| formula | functional | remark | electron injection barrier [eV] |
|---|---|---|---|
| LaOs₂–AlGaN₂(0001) interface | ML-r2SCAN with HSE06 band edges | this method failed a lab check | 0.66 |
| Nb₃Ga–InGaP₂(001) interface | ML-r2SCAN with HSE06 band edges | this method failed a lab check | 0.77 |